These calculated values have been blurred a little, so none is exact

The C_O-Ca_Al complex in α-Al2O3 (space group No. 167) was studied in approximate hybrid DFT (HSE06) (remark: C_O–Ca_Al(-3) has rearranged away from the named sites), where its pairing energy ((C_O-Ca_Al)^3- formed from C_O^2- + Ca_Al^-, energy cost of separating the pair) equals -0.63 eV.
The Mg_Cu-Mg_Cu complex in Cu2O (space group No. 224) was studied in approximate hybrid DFT (HSE06), where its pairing energy ((Mg_Cu-Mg_Cu)^2+ formed from Mg_Cu^+ + Mg_Cu^+, energy cost of separating the pair) equals 0.05 eV.
Within approximate hybrid DFT (HSE06), the C_O-Ti_Ga complex in monoclinic Ga2O3 (remark: the host may rearrange around C_O(+2)) is found to have a pairing energy ((C_O-Ti_Ga)^3+ formed from C_O^2+ + Ti_Ga^+, energy cost of separating the pair) of -0.58 eV.
Be on Ga's site next to a vacancy of Ga in zinc-blende GaAs (space group F-43m) was studied in approximate hybrid DFT (HSE06) (remark: Be_Ga–v_Ga can rearrange into a lower defect; v_Ga can rearrange into a lower defect), where its pairing energy ((Be_Ga-V_Ga)^4- formed from Be_Ga^- + V_Ga^3-, energy cost of separating the pair) equals -1.19 eV.
The Al_Sn-Zn_Sn complex in cassiterite (SnO2) was studied in approximate hybrid DFT (HSE06), where its pairing energy ((Al_Sn-Zn_Sn)^2- formed from Al_Sn^- + Zn_Sn^-, energy cost of separating the pair) equals 0.35 eV.
Within approximate hybrid DFT (HSE06), the In_Hf-Lu_Hf complex in monoclinic HfO2 (space group No. 14) is found to have a pairing energy ((In_Hf-Lu_Hf)^2- formed from In_Hf^- + Lu_Hf^-, energy cost of separating the pair) of -0.37 eV.
N on O's site next to Y on Ti's site in anatase TiO2 (space group I41/amd) was studied in approximate hybrid DFT (HSE06) (remark: N_O–Y_Ti(+4) has rearranged away from the named sites; N_O–Y_Ti(+4) may not be converged; the host may rearrange around N_O–Y_Ti(+4)), where its pairing energy ((N_O-Y_Ti)^4+ formed from N_O^5+ + Y_Ti^-, energy cost of separating the pair) equals 0.58 eV.
The O_As-O_As complex in B3 AlAs was studied in approximate hybrid DFT (HSE06), where its pairing energy ((O_As-O_As)^2+ formed from O_As^+ + O_As^+, energy cost of separating the pair) equals -0.25 eV.
Ti on Si's site next to a vacancy of Si in 4H-SiC (space group P63mc) was studied in approximate hybrid DFT (HSE06) (remark: Ti_Si–v_Si(-1) can rearrange into a lower defect; Ti_Si–v_Si can rearrange into a lower defect; v_Si can rearrange into a lower defect), where its pairing energy ((Ti_Si-V_Si)^- formed from Ti_Si^0 + V_Si^-, energy cost of separating the pair) equals -0.17 eV.
Within approximate hybrid DFT (HSE06), As on Si's site next to interstitial O in zinc-blende SiGe (space group F-43m) (an ordered alloy) (remark: As_Si–O_i(+1) can rearrange into a lower defect) is found to have a pairing energy (Fermi energy at the valence band edge, energy cost of separating the pair) of 0.39 eV.
The N_O-Ti_Hf complex in HfSiO4 (space group No. 141) was studied in approximate hybrid DFT (HSE06), where its pairing energy ((N_O-Ti_Hf)^0 formed from N_O^0 + Ti_Hf^0, energy cost of separating the pair) equals 0.4 eV.
The La_Hf-V_O complex in ordered Hf0.5Zr0.5O2 (space group No. 7) (chemically ordered alloy) was studied in approximate hybrid DFT (HSE06) (remark: the host may rearrange around La_Hf(+2)), where its pairing energy (Fermi level at the host's own trapped hole's level, energy cost of separating the pair) equals 1.09 eV.
The Bi_Si-S_Si complex in diamond cubic Si (space group No. 227) was studied in approximate hybrid DFT (HSE06), where its pairing energy ((Bi_Si-S_Si)^+ formed from Bi_Si^+ + S_Si^0, energy cost of separating the pair) equals 1.39 eV.
Within approximate hybrid DFT (HSE06), the F_O-N_O complex in InGaZnO4 (space group No. 10) (chemically ordered alloy) (remark: the host may rearrange around N_O(+2)) is found to have a pairing energy ((F_O-N_O)^3+ formed from F_O^+ + N_O^2+, energy cost of separating the pair) of -0.76 eV.
Within approximate hybrid DFT (HSE06), the Si_Y-Zr_Y complex in cubic Y2O3 is found to have a pairing energy (Fermi energy at mid-gap, energy cost of separating the pair) of 0.38 eV.
Within approximate hybrid DFT (HSE06), the Ge_C-H_i complex in cubic diamond (C) is found to have a pairing energy ((Ge_C-H_i)^+ formed from Ge_C^0 + H_i^+, energy cost of separating the pair) of 0.35 eV.
The Hf_Si-Li_i complex in α-quartz SiO2 was studied in approximate hybrid DFT (HSE06), where its pairing energy (Fermi energy at mid-gap, energy cost of separating the pair) equals 0.22 eV.
The In_Zn-H_i complex in zinc-blende ZnSe was studied in approximate hybrid DFT (HSE06), where its pairing energy (Fermi energy at mid-gap, energy cost of separating the pair) equals -0.58 eV.
Within approximate hybrid DFT (HSE06), the Al_Ge-V_O complex in rutile GeO2 (space group No. 136) is found to have a pairing energy ((Al_Ge-V_O)^- formed from Al_Ge^- + V_O^0, energy cost of separating the pair) of 0.03 eV.
Within approximate hybrid DFT (HSE06), the Li_Al-V_N complex in wurtzite AlN (space group No. 186) is found to have a pairing energy ((Li_Al-V_N)^+ formed from Li_Al^0 + V_N^+, energy cost of separating the pair) of 3.59 eV.
The V_Al-H_i complex in rhombohedral LaAlO3 (space group No. 167) was studied in approximate hybrid DFT (HSE06) (remark: the host may rearrange around v_Al–H_i(+1)), where its pairing energy ((V_Al-H_i)^+ formed from V_Al^0 + H_i^+, energy cost of separating the pair) equals 1.67 eV.
The Nb_W-V_Se complex in 2H-WSe2 was studied in approximate hybrid DFT (HSE06), where its pairing energy ((Nb_W-V_Se)^- formed from Nb_W^- + V_Se^0, energy cost of separating the pair) equals 0 eV.
The V_O-V_Si complex in sinoite (Si2N2O) was studied in approximate hybrid DFT (HSE06) (remark: v_O–v_Si(-4) may not be converged; v_Si(-4) may not be converged; v_Si can rearrange into a lower defect), where its pairing energy ((V_O-V_Si)^4- formed from V_O^0 + V_Si^4-, energy cost of separating the pair) equals 1.37 eV.
Within approximate hybrid DFT (HSE06), the C_O-C_O complex in monoclinic ZrO2 (remark: a level of C_O–C_O may be missing) is found to have a pairing energy ((C_O-C_O)^2+ formed from C_O^+ + C_O^+, energy cost of separating the pair) of 5.77 eV.